Estimated by a model fitted to DFT

wurtzite AlN in P6₃mc, #186, complex formed by a Hf atom occupying an Al lattice site and a Na atom occupying an Al lattice site by estimated HSE06 hybrid DFT (remark: shallow levels aren't counted) → (+/0) charge transition level above the VBM 0.8 eV
4H-SiC in P63mc, vacancy of C next to interstitial F by ML-predicted HSE06 hybrid DFT → pair binding energy for V_C⁰ + Fᵢ⁻ -> (V_C-Fᵢ)⁻ (positive means attraction) 1.97 eV
α-Al₂O₃, complex formed by a Ga atom occupying an Al lattice site and an interstitial Na atom by ML-HSE06 hybrid DFT → pair binding energy for Fermi energy at mid-gap (positive means attraction) 0.07 eV
m-HfO₂, complex formed by a Mo atom occupying a Hf lattice site and an Y atom occupying a Hf lattice site by ML-predicted HSE06 hybrid DFT → pair binding energy for Fermi level at the host's own trapped hole's level (positive means attraction) 0.06 eV
InGaZnO₄ in P2/m, #10, complex formed by a Na atom occupying a Ga lattice site and an interstitial F atom, alloy with ordered site occupancy by ML-estimated HSE06 hybrid DFT (remark: shallow levels aren't counted) → (0/−) charge transition level below the CBM 2.09 eV
wurtzite GaN in P63mc, P on Ga's site next to Sc on Ga's site by ML-estimated HSE06 hybrid DFT → pair binding energy for P_Ga⁰ + Sc_Ga⁰ -> (P_Ga-Sc_Ga)⁰ (positive means attraction) 0.42 eV
monoclinic ZrO₂, complex formed by a P atom occupying an O lattice site and a Sn atom occupying a Zr lattice site by ML-HSE06 hybrid DFT → pair binding energy for neutral defects (positive means attraction) 0.74 eV
zinc-blende ZnSe in F-43m, Si on Se's site next to interstitial Mn by ML-predicted HSE06 hybrid DFT → pair binding energy for Si_Se⁻ + Mnᵢ⁺ -> (Si_Se-Mnᵢ)⁰ (positive means attraction) 1.75 eV
zinc blende GaAs, complex formed by a F atom occupying an As lattice site and an interstitial Li atom by ML-predicted HSE06 hybrid DFT (remark: shallow levels aren't counted) → (3+/+) charge transition level above the VBM 0.29 eV
α-quartz SiO₂ in P3₂21, #154, complex formed by a Re atom occupying a Si lattice site and an interstitial K atom by surrogate HSE06 hybrid DFT (remark: shallow levels aren't counted) → (4+/3+) charge transition level above the VBM 0.29 eV
diamond cubic Si in Fd-3m, C on Si's site next to Sr on Si's site by ML-predicted HSE06 hybrid DFT (remark: shallow levels aren't counted) → (0/−) charge transition level below the CBM 0.33 eV
GeO2 in P3121, C migration by the vacancy mechanism, α-quartz, on O's site, paired with a vacancy of O, charge 0 by estimated r2SCAN meta-GGA → migration barrier 3.1 eV